Note: every value here is a machine-learned estimate of the named method's result; none was calculated or measured. Some random noise has been added.

Q: What is the ML-predicted r2SCAN relaxed adhesion energy (work per area to split the interface, minimized over which surface keeps the impurity) for Pd(001)/rock salt-type NbN(001) with 1.3e15 atoms/cm² of N between film and substrate (remark: not checked against measurements)? A: 1.06 J/m2.
System: an extra Cr atom between lattice sites directly beside S at an interstitial site in Si (Fd-3m); functional: ML-predicted HSE06; complex binding energy (sum of the two neutral formation energies minus that of the neutral pair): 0.6 eV.
The predicted attachment energy (one extra neutral interstitial joining a neutral cluster, positive if bound) for an interstitial Zn atom bound to a single MgV defect in germanium, using ML-predicted HSE06, is 3.2 eV.
The value we adopt for the ML-predicted HSE06 pair binding energy (energy of the isolated neutral defects minus that of the neutral pair) of a defect pair in Ge (Fd-3m) with an extra Ag atom between lattice sites next to the Ti_Ge substitutional defect is 2.23 eV.
Turning to a complex of Ga on a host lattice site and a substitutional vanadium atom at nearest-neighbour separation in diamond, the ML-predicted HSE06 neutral binding energy (referenced to the two isolated neutral defects, positive if pairing is favoured) amounts to 4.1 eV.
The predicted binding energy (drop in energy from two distant neutral defects to one neutral pair) for Mn occupying one Zn site as a nearest neighbour of the C interstitial in zinc-blende ZnSe, using ML-predicted HSE06, is 3.5 eV.
Based on ML-predicted r2SCAN+rVV10, the relaxed work of separation for Re(0001) on Ta-ended Ta2B(001) (CuAl2 structure) with 3/4 ML of Mn where the two meet (remark: this method has passed no lab check, and failed one on pairs that react) is estimated at 4.8 J/m2.
Our ML-predicted HSE06 estimate of the complex binding energy (sum of the two neutral formation energies minus that of the neutral pair) for substitutional Zn on the Ge site paired with one Ta atom in place of a host Ge atom at nearest-neighbour distance in SiGe is about 1.2 eV.
With exchange and correlation described by ML-predicted HSE06, the pair dissociation energy (energy needed to split the neutral pair into isolated neutral defects) for SiGe (F-43m) with Zn occupying one Si site sitting right next to the Sc_i defect is 1.9 eV.
